Machine-learning estimates, not calculations

1. ZB gallium arsenide, pair made of an I dopant on an As site and a Si dopant on an As site (IAs–SiAs): ML-estimated HSE06 complex binding energy for neutral pair from neutral constituents (positive if bound) 1.74 eV
2. diamond cubic Si [Fd-3m], interstitial Co next to interstitial vanadium (V, which isn't a vacancy): ML-estimated HSE06 complex binding energy for n-type limit, E_F = E_c (positive if bound) 0.93 eV